Machine-learning estimates, not calculations

When C on O's site next to N on O's site in Cu2O [Pn-3m] is calculated with estimated HSE06, the complex binding energy for total charge +1 is 1.28 eV.

When interstitial Co paired with a single Cl atom replacing Si at nearest-neighbour distance in 4H-SiC is calculated with ML-HSE06, the complex binding energy for total charge -1 is 2.26 eV.

We ran surrogate HSE06 on an extra, interstitial cobalt atom beside a nitrogen atom occupying a sulfur site in 2H-WS2 [P63/mmc] and found that its complex binding energy for total charge 0 is 0.86 eV.

We ran ML-estimated HSE06 on the K_Ga-Zn_Ga pair in zinc-blende GaAs and found that its energy released by the reaction K_Ga(-1) + Zn_Ga(-1) → K_Ga–Zn_Ga(-2) is -0.06 eV.

When C replacing a Si atom next to an extra, interstitial Si atom in diamond cubic Si [Fd-3m] is calculated with surrogate HSE06, the binding energy at E_F = mid-gap is 1.22 eV.

We ran surrogate HSE06 on Al on Zn's site next to B on Zn's site in zincite (ZnO) and found that its binding energy of the pair in charge state +2 is -0.49 eV.

We ran estimated HSE06 on S at a site normally held by O paired with a single Fe interstitial at nearest-neighbour distance in polar orthorhombic HfO2 and found that its binding energy (positive if they attract) (Fermi level at mid-gap) is 0.38 eV.

When interstitial Mn as a nearest neighbour of Ti substituting for Ga in β-Ga2O3 is calculated with ML-HSE06, the binding energy (positive if they attract) (Ti_Ga(0) + Mn_i(0) → Ti_Ga–Mn_i(0)) is 0.2 eV.

We ran surrogate HSE06 on a complex of Mg at a Sc site and an extra, interstitial Be atom in cubic Sc2O3 [Ia-3] and found that its neutral complex dissociation energy is 4.18 eV.

We ran ML-estimated HSE06 on a C atom at an interstitial site beside substitutional Mg on the Y sublattice in cubic Y2O3 [Ia-3] and found that its stabilization energy of the pair in Mg_Y(-1) + C_i(-2) → Mg_Y–C_i(-3) is -0.29 eV.

We ran ML-estimated HSE06 on one Cl atom in place of a host N atom next to the C-on-Ga substitution in wurtzite GaN [P63mc] and found that its neutral complex dissociation energy is 2.25 eV.

We ran estimated HSE06 on Br on N's site next to Cu on B's site in h-BN and found that its complex binding energy with E_F at the valence band's top is 1.77 eV.

When the Y_In-Na_i complex in In0.5Ga0.5As, with In and Ga in alternate (001) planes (the real alloy is mostly random) is calculated with ML-estimated HSE06, the association energy for Y_In(0) + Na_i(+1) → Y_In–Na_i(+1) is 0.04 eV.

When the K_Al substitutional defect directly beside Fe at a site normally held by Al in α-Al2O3 is calculated with estimated HSE06, the binding energy of the pair in charge state 0 is 1.04 eV.

We ran surrogate HSE06 on a complex of P substituting for O and interstitial H at nearest-neighbour separation in rutile (TiO2) and found that its energy released by the reaction P_O(+5) + H_i(+1) → P_O–H_i(+6) is 0.23 eV.

We ran estimated HSE06 on the Zn_Mg-H_i pair in rock-salt MgO and found that its binding energy of the neutral pair is 0.7 eV.

When the P_O-Sr_Si complex in Si2N2O [Cmc21] is calculated with ML-estimated HSE06, the binding energy at E_F = mid-gap is 0.23 eV.

When substitutional Hf on the Al sublattice next to a Ta atom occupying an Al site in wurtzite AlN is calculated with ML-estimated HSE06, the binding energy for E_F pinned at mid-gap is -1 eV.

When In at an interstitial site next to the S-on-P substitution in zinc-blende InP [F-43m] is calculated with estimated HSE06, the binding energy when E_F lies at the conduction band's bottom is -0.02 eV.

When a nearest-neighbor pair of S on the O site and a K_Sn substitution in tetragonal SnO is calculated with surrogate HSE06, the equilibrium binding energy at the valence band's top is 0.61 eV.

We ran ML-estimated HSE06 on the nearest-neighbour configuration of the Li interstitial and interstitial Ni in baddeleyite (ZrO2) and found that its stabilization energy of the pair in Li_i(+1) + Ni_i(-1) → Li_i–Ni_i(0) is 0.5 eV.

We ran surrogate HSE06 on a nearest-neighbor pair of interstitial K and Ti in place of one W atom in bulk 2H-WSe2 and found that its binding energy of the complex formed via Ti_W(-1) + K_i(+1) → Ti_W–K_i(0) is 0.5 eV.

When Sc on Hf's site next to interstitial O in Hf0.5Zr0.5O2 in hafnia's polar orthorhombic form, with Hf and Zr in alternate (001) planes is calculated with surrogate HSE06, the E_B (neutral) is 0.67 eV.

When Re on Si's site next to interstitial Cr in α-quartz SiO2 is calculated with ML-HSE06, the binding energy (positive if they attract) (Re_Si(-1) + Cr_i(0) → Re_Si–Cr_i(-1)) is 1.66 eV.

We ran surrogate HSE06 on the Sn_Ge-K_i complex in hexagonal GeO2 and found that its reaction energy gain for Sn_Ge(0) + K_i(-1) → Sn_Ge–K_i(-1) is 1.4 eV.

We ran surrogate HSE06 on the first-neighbour pair formed by a single C atom replacing Ga and a vacancy left by a missing Ga atom in zinc-blende GaP and found that its binding energy with the Fermi level at the valence band's top is 0.53 eV.

We ran ML-HSE06 on a nearest-neighbor pair of a Li_Mo substitution and an In_Mo substitution in bulk 2H-MoS2 and found that its binding energy (attraction positive) for In_Mo(-2) + Li_Mo(-1) → In_Mo–Li_Mo(-3) is 0.07 eV.

When Lu at a Sr site paired with Sc in place of one Ti atom in antiferrodistortive SrTiO3 is calculated with ML-HSE06, the neutral-state association energy is 2.99 eV.

When La at a Zn site beside Ga replacing a Zn atom in InGaZnO4 [P2/m] (an ordered alloy) is calculated with ML-predicted HSE06, the charge-neutral pair binding energy is -0.26 eV.

We ran estimated HSE06 on a nearest-neighbor pair of S replacing an As atom and substitutional Ga on the Al sublattice in zinc-blende AlAs [F-43m] and found that its energy lowering upon pairing, Ga_Al(0) + S_As(+1) → Ga_Al–S_As(+1) is 0.1 eV.

We ran surrogate HSE06 on C on the La sublattice and Nb on the La sublattice on neighbouring sites in rhombohedral LaAlO3 [R-3c] and found that its neutral-state association energy is 2 eV.

When the B_Si-C_Si pair in β-Si3N4 [P63/m] is calculated with ML-predicted HSE06, the energy gain upon B_Si(-1) + C_Si(-2) → B_Si–C_Si(-3) is -0.6 eV.